Surrogate-model predictions

[surrogate HSE06] ordered Hf0.5Zr0.5O2 [Pc, monoclinic], defect pair of a N-for-O substitution and a Cu-for-Hf substitution (N_O–Cu_Hf), ordered mixed crystal: complex binding energy (Cu_Hf′ + N_O••••• -> (Cu_Hf-N_O)••••, positive if bound) = 3.53 eV